At the ML model of a dielectric-dependent hybrid + SOC level, the YLu0.25Ga0.75O3/LaIn0.5Al0.5O3 heterojunction grown on NdGaO3(001) (remark: this method failed a lab check) shows a valence band lineup (YGa0.75Lu0.25O3 measured from LaAl0.5In0.5O3) of 0.1 eV.

According to an ML model of a dielectric-dependent hybrid + SOC, Sr0.5Ca0.5TiO3/BiAlO3 on KTaO3(001) (remark: this method failed a lab check) has a valence band lineup (Sr0.5Ca0.5TiO3 measured from BiAlO3) of -0.4 eV.

According to an ML model of a dielectric-dependent hybrid + SOC, the β-Ga1.75In0.25O3/β-Ga0.5Al1.5O3 heterojunction grown on β-Ga2O3(−201) (remark: this method failed a lab check) has a valence band lineup (β-In0.25Ga1.75O3 measured from β-Al1.5Ga0.5O3) of 0.5 eV.

At the ML model of a dielectric-dependent hybrid + SOC level, the barium germanate/lanthanum scandate heterojunction grown on SrTiO3(001) (remark: this method failed a lab check) shows a valence band lineup (BaGeO3 measured from LaScO3) of -0.1 eV.

At the ML model of a dielectric-dependent hybrid + SOC level, BaTiO3/SrZr0.75Hf0.25O3 on KTaO3(001) (remark: this method failed a lab check) shows a valence band lineup (BaTiO3 measured from SrZr0.75Hf0.25O3) of 0.8 eV.

At the ML model of a dielectric-dependent hybrid + SOC level, the lead metastannate/potassium niobate heterojunction grown on LaInO3(001) (remark: this method failed a lab check) shows a valence band lineup (PbSnO3 measured from KNbO3) of 0.2 eV.

At the ML model of a dielectric-dependent hybrid + SOC level, the Sr0.5Ba0.5HfO3/LaY0.5Al0.5O3 heterojunction grown on SrSnO3(001) (remark: this method failed a lab check) shows a valence band lineup (Ba0.5Sr0.5HfO3 measured from LaAl0.5Y0.5O3) of -0.4 eV.

According to an ML model of a dielectric-dependent hybrid + SOC, β-AlGaO3/β-Al0.25In0.25Ga1.5O3 on β-Al1.25Ga0.75O3(001) (remark: this method failed a lab check) has a valence band lineup (β-AlGaO3 measured from β-Al0.25In0.25Ga1.5O3) of -0.2 eV.

According to an ML model of a dielectric-dependent hybrid + SOC, the BaTi0.5Hf0.5O3/LaLu0.75Al0.25O3 heterojunction grown on KTaO3(001) (remark: this method failed a lab check) has a valence band lineup (BaHf0.5Ti0.5O3 measured from LaAl0.25Lu0.75O3) of -0.7 eV.

According to an ML model of a dielectric-dependent hybrid + SOC, the Pb0.5Ba0.5HfO3/BaSn0.25Hf0.75O3 heterojunction grown on Sr0.5Pb0.5Hf0.75Ge0.25O3(001) (remark: this method failed a lab check) has a valence band lineup (Ba0.5Pb0.5HfO3 measured from BaHf0.75Sn0.25O3) of 1.0 eV.

According to an ML model of a dielectric-dependent hybrid + SOC, the Y0.5La0.5LuO3/Ba0.5Sr0.5Sn0.75Ge0.25O3 heterojunction grown on BiScO3(001) (remark: this method failed a lab check) has a valence band lineup (La0.5Y0.5LuO3 measured from Ba0.5Sr0.5Sn0.75Ge0.25O3) of 1.0 eV.

According to an ML model of a dielectric-dependent hybrid + SOC, the strontium stannate/Na0.5K0.5NbO3 heterojunction grown on NdScO3(001) (remark: this method failed a lab check) has a valence band lineup (SrSnO3 measured from K0.5Na0.5NbO3) of -0.7 eV.